Machine-learning estimates, not calculations

cubic AcH2(111)/cubic ZrRu(111)
functional: ML-r2SCAN+rVV10
work of interfacial separation: 2.6 J/m2

P-31m Li2ZrF6(10-10) on P42/ncm AuBr(001)
functional: ML-r2SCAN+rVV10
work of interfacial separation: 0.18 J/m2

cubic ZrRu(110)/tetragonal NbIr(100)
functional: ML-r2SCAN+rVV10
work of interfacial separation: 4.78 J/m2

Fm-3m Ac(111) on F-43m InP(110)
functional: ML-r2SCAN+rVV10
remark: this method failed a lab check: work of separation
work of interfacial separation: 1.74 J/m2

tetragonal Sn(100)/hexagonal NbB2(10-11)
functional: ML-r2SCAN+rVV10
work of interfacial separation: 1.55 J/m2

Pmmn Cu3Sn(001) on R-3m KYS2(10-14)
functional: ML-r2SCAN+rVV10
remark: this method failed a lab check: work of separation
work of interfacial separation: 0.64 J/m2

Pm-3m TiIr3(110) on Fd-3m Si(110)
functional: ML-r2SCAN+rVV10
remark: this method failed a lab check: work of separation
work of interfacial separation: 5.04 J/m2

hexagonal MoTe2(0001)/trigonal BaMg2Sb2(0001)
functional: ML-r2SCAN+rVV10
work of interfacial separation: 0.37 J/m2

Ibam SiS2(010) on P42/mnm SnO2(100)
functional: ML-r2SCAN+rVV10
work of interfacial separation: 0.26 J/m2

cubic ThRh3(100)/cubic VIr3(100)
functional: ML-r2SCAN+rVV10
work of interfacial separation: 6.07 J/m2

Pm-3m ScPt(110) on Pm-3m BaSnO3(110)
functional: ML-r2SCAN+rVV10
remark: this method failed a lab check: work of separation
work of interfacial separation: 2.78 J/m2

P-6m2 WC(10-11) on Fm-3m MgS(100)
functional: ML-r2SCAN+rVV10
remark: this method failed a lab check: work of separation
work of interfacial separation: 1.8 J/m2